formula; space group; case; theory; remark; result
Ba2Pd4O3Ge; P-4m2; -; ML-DFT-r2SCAN; -; imaginary part of the interband dielectric function at 1.5 eV 9
Sn(100)–Ta2O5(111) (B-type pentoxide type) interface; -; -; ML-r²SCAN+rVV10; -; interface distance d_int 2.2 Å
Y2Ni2Pt2P3; Pmn21; -; ML-DFT-r2SCAN; -; reflectance trough wavelength 498 nm
Sc6RuIn3; P21/m; -; ML-DFT-r2SCAN; -; atomization energy per atom 4.3 eV/atom
La2AuN; Immm; -; ML-r²SCAN+rVV10; -; imaginary permittivity ε″ at 633 nm 8
ZrIrSi2; Cmcm; -; ML-DFT-r2SCAN; -; reflectivity for light of wavelength 633 nm 52 %
Sc4Ga2Nb5; P2/m; -; ML-DFT-r2SCAN; -; imaginary part of the interband dielectric function at 5 eV 9
Ge2ZrTiO6; R3m; zirconium-site iron; ML-r²SCAN with HSE06 band edges; further charges may be stable; donor ionization energy (0/+) 2.9 eV